Machine-learning estimates, not calculations

crystal & method & remark & work of interfacial separation [J/m2] \\
\hline
tetragonal NbIr(101) deposited on trigonal MgBr$_{2}$(0001) & surrogate r²SCAN+rVV10 & this method failed a lab check: work of separation & 0.4 \\